formula, space group, method, photon energy at which the direct absorption coefficient reaches 1 μm⁻¹ [eV]
caesium pertechnetate (CsTcO₄), I4₁/a, ML-r2SCAN shifted to the HSE06 gap, 5.0
Mg₆In₃Ga₃Te₄Se₈, Pnnm, ML-r2SCAN shifted to the HSE06 gap, 1.9
Cs₄RbCdI₁₃, C2, ML-r2SCAN+rVV10 shifted to the HSE06 gap, 2.2
LiTlAgInSe₄, I4̄, ML-r2SCAN+rVV10 shifted to the HSE06 gap, 1.2